Compound, Space group, Theory, Remark, Result
non-crystalline As₁₂Sb₁₅Te₄₈Se₂₅ (at.%), -, ML-r2SCAN+rVV10, a learned potential made the glass, Young's modulus 19 GPa
amorphous Sb26Te59S15, -, an ML model of a learned potential, -, density 5.6 g/cm³
MgRuO₄, I4₁md, ML-r²SCAN, -, bulk modulus 170 GPa
In(NH3)3Cl3, P-1, ML-HSE, -, predicted band gap 5.2 eV